Estimates, from a fitted model

For each compound: ML-estimated room-temperature thermal conductivity [W/(m K)]; ML-estimated bulk modulus [GPa]
Tl₄BaCl₆ (space group R3̄c) is 0.309 20
As₀.₀₆P₁.₉₄O₅ is 4.57 42
Ba₃Zr₂Se₇ is 0.69 56
Y₂InNO₇ is 1.46 130
Sc₀.₀₄Al₀.₉₆N is 27.1 200
CrAs₂ is 6.4 120
Cs₃As₂S₃O₈F₉ is 0.74 12
GdMg₂Sb₂ (space group P3̄m1) is 3.85 44
CeS₂SbN is 1.45 58
BiH₉Ge₃ is 2.48 11
SrMoSe3 is 1.15 54
As₀.₆P₀.₄ is 9.1 31
MoSe₁.₆₃S₀.₃₇ is 24.9 48
Ag₂RbLaF₆ is 0.67 49
Cu9Ag6P8O32 is 1.90 67
CaCd2Sn2 is 22.3 45